* Ba2CaGe2O7 (C2/c): ML-DFT-HSE06 electronic contribution to the dielectric constant 2.99
* KTbSSe (R3m, rhombohedral), (10-17)-oriented surface: ML-r2SCAN+rVV10 γ_surf 0.61 J m⁻²
* NaCd6Al5As4S8 (R3m, rhombohedral): ML-DFT-HSE06 electronic contribution to the dielectric constant 5.82
* Rh2Sn on a CdZnTe2(001) substrate: ML-r2SCAN with HSE06 band edges (remark: this method failed a lab check) Schottky barrier height for electrons 0.78 eV
* Hf3S2 (P4/mnc, tetragonal), (001)-oriented surface: ML-r2SCAN+rVV10 vacuum work function 3.92 eV
* Mg6Cd2SeS7 (P3m1, trigonal), (0001)-oriented surface: ML-r2SCAN+rVV10 VBM depth below vacuum 5.94 eV
* amorphous Bi59La41 oxide: ML-r2SCAN+rVV10 (remark: a learned potential made the glass) Young's modulus E 48.2 GPa
* amorphous Al53Fe36Y11: ML-DFT-r2SCAN (remark: a learned potential made the glass) mass density 4.59 g/cc
* Mn6Pd16As7 (Fm-3m, cubic), Mn and Pd on each other's sites, charge: 0: ML-DFT-r2SCAN formation energy of a close antisite pair 0.52 eV
* amorphous Si0.52Y0.3La0.18O1.48N0.18: ML-DFT-r2SCAN (remark: a learned potential made the glass) predicted bandgap with tail states 3.85 eV
* CsLiYBr3 (Cmcm, orthorhombic): ML-r2SCAN+rVV10 and HSE06 static εr 7.9
* fcc aluminum, dilute Si solute: ML-DFT-r2SCAN solution energy relative to the elemental solute 0.66 eV
* amorphous Ge20Sb40Se40: ML-r2SCAN+rVV10 (remark: a learned potential made the glass) Young's modulus E 26.6 GPa
* Li3AgS2 (Ibam, orthorhombic): ML-DFT-r2SCAN electronic contribution to the dielectric constant 4.52
* crystalline MoIn on an a-ZrO2 substrate: ML-DFT-r2SCAN (remark: a learned potential made the glass) unrelaxed work of separation 1.25 J m⁻²
* Fm-3m Mg2Si(110) on R-3 BaSnF6(11-20): ML-r2SCAN+rVV10 (remark: this method failed a lab check) ideal work of separation (W_sep) 1.19 J m⁻²
* LaMoO4 (P21/m, monoclinic): ML-r2SCAN+U electron effective mass m* 2.66 m0
* Cu7Mn11O24 (P1): ML-r2SCAN+U ΔEf -1.58 eV/atom
* Ba7HgTe7 (P4/nmm, tetragonal): ML-DFT-r2SCAN electronic contribution to the dielectric constant 5.93
* Ta (tantalum) (P63/mmc, hexagonal), dilute P solute: ML-DFT-r2SCAN solution energy relative to the elemental solute -0.97 eV
* Hf(0001)–MoO2(100) interface: ML-r2SCAN+rVV10 (remark: this method failed a lab check) separation work 3.84 J m⁻²
* rhombohedral PdCoO2(01-15)/monoclinic Sc2Si2O7(110) junction: ML-r2SCAN+rVV10 (remark: this method failed a lab check) ideal work of separation (W_sep) 1.33 J m⁻²
* amorphous Al2O3-Ta2O5-ZrO2 (molar ratio 86.5:5.8:7.7): ML-r2SCAN+rVV10 (remark: a learned potential made the glass) ΔEf -3.23 eV/atom
* Cu2NpCl6 (P21/c, monoclinic): ML-r2SCAN+U+rVV10 effective mass of holes 9.8 m0